Estimates for ideal, clean interfaces

{"formula": "Im-3m V(110) on Pm-3m VIr3(110)", "xc": "ML-r2SCAN+rVV10", "work of separation [J/m²]": 6}
{"formula": "Ni3Sn4(100)/Bi2SiO5(110)", "xc": "ML-r2SCAN+rVV10", "remark": "this method failed a lab check: work of separation", "work of separation [J/m²]": 1.43}
{"formula": "ZrIr3(100)/Ru(0001)", "xc": "ML-r2SCAN+rVV10", "work of separation [J/m²]": 5.35}
{"formula": "P4/nmm TaMoN(001) on Fm-3m Be2C(111)", "xc": "ML-r2SCAN+rVV10", "remark": "this method failed a lab check: work of separation", "work of separation [J/m²]": 1.07}
{"formula": "Fm-3m GeTe(111) on P-3m1 SrMg2Sb2(10-11)", "xc": "ML-r2SCAN+rVV10", "work of separation [J/m²]": 0.53}
{"formula": "NbAs(001)/TiB(001)", "xc": "ML-r2SCAN+rVV10", "work of separation [J/m²]": 4.26}
{"formula": "YbPd(110)/YB2(10-10)", "xc": "ML-r2SCAN+rVV10", "work of separation [J/m²]": 3.7}
{"formula": "Fd-3m LaNi2(110) on Fm-3m KI(100)", "xc": "ML-r2SCAN+rVV10", "remark": "this method failed a lab check: work of separation", "work of separation [J/m²]": 0.51}
{"formula": "As(0001)/ZrS2(0001)", "xc": "ML-r2SCAN+rVV10", "remark": "this method failed a lab check: work of separation", "work of separation [J/m²]": 0.4}
{"formula": "AlTi4N3(0001)/GaAs(111)B", "xc": "ML-r2SCAN+rVV10", "remark": "this method failed a lab check: work of separation", "work of separation [J/m²]": 3.65}
{"formula": "Zr5Si3(10-10)/La2Hf2O7(110)", "xc": "ML-r2SCAN+rVV10", "remark": "this method failed a lab check: work of separation", "work of separation [J/m²]": 1.36}
{"formula": "Pm-3m PrMg(100) on Fd-3m Si(110)", "xc": "ML-r2SCAN+rVV10", "remark": "this method failed a lab check: work of separation", "work of separation [J/m²]": 2.76}